At the ML-r2SCAN level, monoclinic Ca3Ga4Si4 (space group C2/m) shows a plasma frequency of 3.39 eV.
According to ML-HSE06, amorphous Ta51Al33Si16 oxide (remark: a learned potential made the glass) has a predicted gap with tail states of 4.83 eV.